Neural-network predictions for known or invented materials (not simulated directly)

ML-r²SCAN predicts that BrFeO8PbSi2 in C2/m has a mean electron mass of 7.0 m_e.